Surrogate-model predictions for real and hypothetical materials

Formula  Symmetry  Functional  Resistivity ρ at 300 K [uOhm cm]
CeZr3N4  P-6m2  ML-DFT (r2SCAN)  34.8
orthorhombic Tl₆Nb₃TiTe₈  Imm2  ML-DFT (PBEsol)  201
orthorhombic Au₆ZrSc  Pmm2  ML-DFT (r2SCAN)  20.2
orthorhombic Ti₁₂Tb₂BaGe₃  Cmmm  ML-DFT (r2SCAN)  131
cubic zirconium nitride  Fm3̄m  ML-DFT (r2SCAN)  13.8
monoclinic Nb₄Ge₃  C2/c  ML-DFT (PBEsol)  91
monoclinic SnInMg₅  P2₁/m  ML-DFT (r2SCAN)  17.1
monoclinic Sn₃CoY₄Li₂Na  Pm  ML-DFT (r2SCAN)  126